Machine-learning estimates, not calculations

| Crystal | Space group | Case | Theory | Remark | Result |
|---|---|---|---|---|---|
| ZrO2 | P42/nmc | S migration by the interstitial mechanism, tetragonal, charge +2 | ML-predicted HSE06 | - | migration barrier 1.55 eV |
| anatase TiO2 | I41/amd | Be on Ti's site next to a vacancy of O | estimated HSE06 | shallow levels aren't counted | transition level above valence band (+2/0) 1.12 eV |
| monoclinic HfO2 | - | iron–oxygen complex (Fe_i–O_i) | ML-predicted HSE06 | - | binding energy (positive if they attract) (Fe_i(+1) + O_i(0) → Fe_i–O_i(+1)) 1.38 eV |
| HfSiO4 | I41/amd | Na on Si's site next to Si on Hf's site | surrogate HSE06 | shallow levels aren't counted | transition level above valence band (+2/+1) 0.4 eV |
| 4H-CSi | P63mc | titanium–carbon complex (Ti_Si–C_i) | ML-HSE06 | - | binding energy (positive if they attract) (Ti_Si(0) + C_i(0) → Ti_Si–C_i(0)) 1.17 eV |
| fluorite-type NiSi2 | Fm-3m | interstitial fluorine (F_i) diffusion | ML-r2SCAN | - | migration barrier 0.72 eV |
| diamond cubic Si | Fd-3m | Ag on Si's site next to Se on Si's site | surrogate HSE06 | shallow levels aren't counted | transition level above valence band (+1/0) 0.42 eV |
| monoclinic Ga2O3 | - | arsenic–gallium complex (As_O–Ga_i) | ML-predicted HSE06 | - | binding energy (positive if they attract) (between neutral defects) 2.7 eV |